# ML estimates

With ML-r2SCAN+rVV10, we obtain for amorphous Mo–Hf–H (38 at.% Mo, 26 at.% Hf and 36 at.% H, 1.795 g/cc) (remark: a learned potential made the glass) a formation energy of -0.08 eV per atom.

With ML-r2SCAN+rVV10, we obtain for amorphous Si53Ca47 oxynitride with 80% N (remark: a learned potential made the glass) a formation energy of -1.68 eV per atom.

Calculations on amorphous Ge12S76In12 with ML-r2SCAN+rVV10 (remark: a learned potential made the glass) yield a formation energy of -0.20 eV per atom.

With ML-r2SCAN+rVV10, we obtain for amorphous Ag–Te–Se (7 at.% Ag, 78 at.% Te and 15 at.% Se) (remark: a learned potential made the glass) a formation energy of 0.10 eV per atom.

Calculations on amorphous Al-O-N (N/(N+O) = 0.05) with ML-r2SCAN+rVV10 (remark: a learned potential made the glass) yield a formation energy of -3.12 eV per atom.

Calculations on amorphous Al$_{0.66}$Ge$_{0.34}$O$_x$ with ML-r2SCAN+rVV10 (remark: a learned potential made the glass) yield a formation energy of -2.65 eV per atom.

Calculations on Zn–Mo glass (55 at.% Zn and 45 at.% Mo) with ML-r²SCAN (remark: a learned potential made the glass) yield a formation energy of 0.21 eV per atom.

Calculations on amorphous Si$_{0.41}$Al$_{0.31}$B$_{0.28}$O$_x$ with ML-r2SCAN+rVV10 (remark: a learned potential made the glass) yield a formation energy of -2.89 eV per atom.